{"compound": "tetragonal NaSr2BiO", "space_group": "P4/mmm", "method": "ML-r2SCAN+rVV10", "density [g/cm^3]": 5.65}
{"compound": "BaSrGeS4", "space_group": "P21/m", "method": "ML-DFT-HSE06", "predicted electronic band gap E_g with SOC included [eV]": 3.46}
{"compound": "monoclinic Sr11Ga6Se3S2O15", "space_group": "C2/m", "method": "ML-r2SCAN+rVV10", "m_dh* [mₑ]": 3.73}
{"compound": "hexagonal Ca3Ru2", "space_group": "P6_3/mmc", "method": "ML-DFT-r2SCAN", "N(E_F) [per eV per atom]": 0.543}
{"compound": "Mg2Cu3Ag4", "space_group": "C2/m", "method": "ML-DFT-r2SCAN", "real permittivity ε′ at 633 nm": -15.7}
{"compound": "cubic potassium zinc fluoride (KZnF3)", "space_group": "Pm-3m", "method": "ML-DFT-r2SCAN", "average longitudinal optical (LO) phonon energy [meV]": 43.3}
{"compound": "tetragonal Mn2ZrF8", "space_group": "I-4", "method": "ML-r2SCAN+U", "site magnetic moment (max.) [μ_B]": 4.3}
{"compound": "Au (001) on top of Nb-terminated Nb2AlC (0001)", "method": "ML-r2SCAN+rVV10", "remark": "this method failed a lab check", "work of adhesion (capped at twice the metal surface energy) [J/m2]": 2.74}
{"compound": "YbMnGe", "space_group": "P-62m", "method": "ML-DFT-r2SCAN", "energy of the lowest-lying plasmon [eV]": 15.1}
{"compound": "Cs2Ni3F8", "space_group": "C2/m", "method": "ML-r2SCAN+U", "paramagnetic Curie temperature θ_p [K]": 9}
{"compound": "tetragonal Pd2Mg2Co", "space_group": "P4/mmm", "method": "ML-DFT-r2SCAN", "magnetization [T]": 0.159}
{"compound": "junction between AlAsP (68.75% P) and InAlAs (75% In), (001) orientation, at the in-plane lattice constant of GaAs", "method": "ML-HSE06 with spin–orbit coupling", "predicted energy gap of In0.75Al0.25As [eV]": 0.94}